Estimates, from a fitted model

Columns: ML-estimated total thermal conductivity [W/(m K)]; ML-estimated average volume per atom [Å³]; ML-estimated melting point T_m [K]; ML-estimated bulk modulus B [GPa]
Pd₉Cu₂Ga (P4/mmm): 57 14.22 1421 170
NbCoIn: 6.9 16.52 1424 160
Zn₀.₆Be₀.₄O: 16.1 9.75 1925 160
Cu₃NbS₃.₁₆Se₀.₈₄ (P4̄3m): 3.11 20.6 1373 45
YInIr: 13.2 21.1 1748 110
Co₂Si₃Se₃: 11.8 16.67 1399 120
Ba₂TiIrO₆: 2.66 13.13 1993 170
Ca₀.₈₅Mg₀.₁₅CO₃: 2.46 11.53 1297 78
ScCoSb: 4.63 18.05 1598 110
La₂.₀₃Ca₀.₉₇Te₄ (I4̄3d): 0.99 32.1 1728 49
CeCoSb (F4̄3m): 2.49 22.1 1557 78
SmCuSbO: 10.7 18.37 1628 90
Co₂LiSe₂: 3.90 17.00 1137 47
CaTi₂H₂S₆: 1.28 19.61 920 33
AsS₅: 2.02 24.9 450 10
NaLaSn2O6: 3.73 12.88 1956 160
Al2Co: 32.0 13.65 1435 130
monoclinic KHo(WO₄)₂: 2.91 13.03 1574 110
NbCu₃Se₀.₃₄S₃.₆₆: 3.09 20.4 1389 44
BaDyFeMnO₅: 2.93 13.17 1872 120
Cd₂Ba₂ClF₇: 1.16 17.04 1248 59
Co3Sb4Y3: 2.78 20.5 1707 90
NiSe0.08O0.92: 12.5 9.55 1972 180
Na₀.₂K₀.₈F: 3.62 17.69 1061 34
NaGaSe₂ (I4̄2d): 2.19 25.4 1036 31
KSm(MoO₄)₂: 2.66 15.06 1422 61
Tl0.25K0.75Br: 0.94 36.2 804 15
Zr₀.₈Ti₀.₂CoSb: 11.6 18.27 1857 130
SrBiPbO3F: 1.13 18.06 1209 40
La₃AlS₆: 1.41 24.0 1774 69
K3LiP2O7: 1.17 14.60 1162 37
Cs₃Pr₂Se₄: 0.80 37.3 1491 26